A fitted model's guesses for real and hypothetical materials (not first-principles results):

According to ML-r²SCAN, a neutral Pd vacancy defect in ScTi2Pd9 in Cmcm (palladium chemical potential at its upper limit) has a defect formation energy of 1.7 eV.
At the ML-r²SCAN level, a neutral Be vacancy in Be4SiO6 in C222 (Be-rich) shows a defect formation energy of 9.3 eV.
At the ML-r2SCAN+rVV10 level, a neutral Se vacancy in CuMg2AlSe4 in I-4 (Se-rich) shows a defect formation energy of 4.0 eV.
According to ML-r²SCAN, a neutral O vacancy defect in PtZrO4 in Cmmm (oxygen chemical potential at its upper limit) has a defect formation energy of 3.0 eV.
At the ML-r²SCAN level, a neutral Cu vacancy in W3Cu4 in I4/mmm (Cu-rich) shows a defect formation energy of 1.3 eV.
At the ML-r²SCAN level, a neutral O vacancy defect in La2Cr4O15 in P-1 (oxygen chemical potential at its upper limit) shows a defect formation energy of 1.9 eV.
At the ML-r²SCAN level, a neutral Y vacancy defect in Y2NiSb2 in P-4m2 (yttrium chemical potential at its upper limit) shows a defect formation energy of 3.8 eV.
At the ML-r²SCAN level, a neutral Ba vacancy in Ba4Y2O7 in P21/c (Ba-rich) shows a defect formation energy of 7.2 eV.
At the ML-r2SCAN+rVV10 level, a neutral Ag vacancy defect in KAgO in P4/nmm (silver chemical potential at its upper limit) shows a defect formation energy of 1.0 eV.
According to ML-r2SCAN+rVV10, a neutral Ba vacancy defect in Ba2AuSb in Fm-3m (barium chemical potential at its upper limit) has a defect formation energy of 3.4 eV.
According to ML-r²SCAN, a neutral Ta vacancy in YTaO4 in P2/c (Ta-rich) has a defect formation energy of 15.0 eV.
According to ML-r²SCAN, a neutral Rh vacancy defect in Rh3Al in I4/mcm (rhodium chemical potential at its upper limit) has a defect formation energy of 1.7 eV.